# Neural-network predictions for possibly hypothetical materials

At the ML-r2SCAN on a learned potential's paths level, interstitial Ca (Caᵢ) diffusion in calcium telluride in #225 (ion charge: 2, path: the easiest) shows a migration barrier of 0.78 eV.

According to ML-r2SCAN+rVV10, P-6m2 NbN(10-11) on 4H SiC(10-10) (remark: this method failed a lab check) has a work of separation of 3.82 J/m².

According to ML-DFT (r2SCAN), In₆Ge₂O₇ in #147 has a bulk modulus of 31.1 GPa.

At the ML-r2SCAN+rVV10 level, Ni₃AgAs₃ in #10 shows a plasma frequency of 4.32 eV.

According to ML-r2SCAN with HSE06 band edges, In₂AsP (001) contacted by Y₃Ge₅ (remark: this method failed a lab check) has an electron barrier of -0.30 eV.

At the ML-DFT (r2SCAN) level, an isolated Hf impurity in rhenium in #194 shows a heat of solution from its element of 0.28 eV.

At the ML-DFT (r2SCAN) level, crystalline Ga on amorphous HfSiO4 with 4.5 O/nm² between them (remark: a learned potential made the glass) shows a unrelaxed work of separation of 1.53 J/m².

According to ML-r2SCAN+rVV10, a-TeO₂-PbO (28 mol% PbO, balance TeO₂) (remark: a learned potential made the glass) has a density of 6.35 g/cm³.